1. tetragonal NbAs (001)/rhombohedral CuInO$_2$ (01$\bar{1}$2): ML-r²SCAN+rVV10 with HSE06 band edges (remark: this method failed a lab check) electron barrier 0.25 eV
2. cubic TaN (100) with a hexagonal LaGa$_2$ (0001) overlayer: ML-r²SCAN+rVV10 (remark: this method failed a lab check) work of separation 2.07 J/m²
3. monoclinic Ta$_2$O$_5$ (111) with a cubic PtAl (100) overlayer: ML-r²SCAN+rVV10 (remark: this method failed a lab check) work of separation 1.27 J/m²
4. cubic PrCd (100) with a hexagonal Nb$_4$AlC$_3$ (0001) overlayer: ML-r²SCAN+rVV10 (remark: this method failed a lab check) work of separation 2.84 J/m²